Calculated results with some random noise added

crystal  system  method  result
zircon-type hafnium silicate  fluorine dopant on an oxygen site complexed with a phosphorus dopant on a silicon site  approximate HSE06  Eb (F_{O}^{1+} + P_{Si}^{1+} → (F_{O}–P_{Si})^{2+}, energy released on pairing) -1.39 eV
zinc-blende gallium arsenide  magnesium dopant on a gallium site complexed with a sulfur dopant on an arsenic site  approximate HSE06  Eb (neutral pair from neutral constituents, energy released on pairing) 2.56 eV
diamond cubic silicon  substitutional boron dopant complexed with a substitutional boron dopant  approximate HSE06  Eb (B_{Si}^{1-} + B_{Si}^{1-} + 2 h⁺ → (B_{Si}–B_{Si})^{0}, energy released on pairing) -0.44 eV
theta-aluminum oxide  magnesium dopant on an aluminum site complexed with an oxygen vacancy  approximate HSE06  Eb (Mg_{Al}^{1-} + V_{O}^{2+} → (Mg_{Al}–V_{O})^{1+}, energy released on pairing) 1.15 eV